ML-DFT (r2SCAN) predicts that Mg3Cr12Ag [P4/mmm] has an energy of cohesion of 2.99 eV atom⁻¹.